{"compound": "Ru(10-10) contact to 1L PbI2", "method": "ML-r²SCAN+rVV10", "unrelaxed work of adhesion [J/m^2]": 1.03}
{"compound": "In4B6O15(21-31)", "space_group": "R3, rhombohedral", "method": "ML-r2SCAN", "E_vac − E_VBM [eV]": 6.96}
{"compound": "Pnma BaCO3(100) with a P63/mmc Zn(0001) overlayer", "method": "ML-r²SCAN+rVV10", "remark": "this method failed a lab check", "interface separation energy [J/m^2]": 0.46}
{"compound": "Ca10La3Sc2Al5Se25", "space_group": "Cmc21, orthorhombic", "method": "ML-r2SCAN", "m_h [m₀]": 2.16}
{"compound": "Zn3AsSe2(0001)", "space_group": "P-3m1, trigonal", "method": "ML-r²SCAN+rVV10", "E_surf [J/m^2]": 0.29}
{"compound": "Ba2ZnN2", "space_group": "I4/mmm, tetragonal", "system": "Li on the Zn site (Li_Zn)", "method": "ML-HSE06", "remark": "further charges may be stable", "(-/0) thermodynamic transition level above the valence band edge [eV]": 0.22}
{"compound": "TaAl2Si(100)", "space_group": "I4/mmm, tetragonal", "method": "ML-RPBE", "RPBE adsorption energy of S [eV]": -1.80}
{"compound": "R-3m PtCoO2(0001)/Fm-3m LiF(100)", "method": "ML-r²SCAN+rVV10 with HSE06 band edges", "remark": "this method failed a lab check", "electron Schottky barrier [eV]": 5.02}